- Fm3̄m AgCl (100)/Fddd BaAu₂P₄ (001): ML-r2SCAN+rVV10 (remark: this method failed a lab check) interfacial work of separation 0.7 J m⁻²
- β-AlIn₀.₅Ga₀.₅O₃/β-Al₁.₂₅In₀.₅Ga₀.₂₅O₃ heterojunction on a (010) β-Al₀.₅In₀.₅GaO₃ substrate: an ML model of a dielectric-dependent hybrid with spin–orbit coupling (remark: this method failed a lab check) valence band offset ΔEv (positive if lower in β-Al₁.₂₅In₀.₅Ga₀.₂₅O₃) 0.1 eV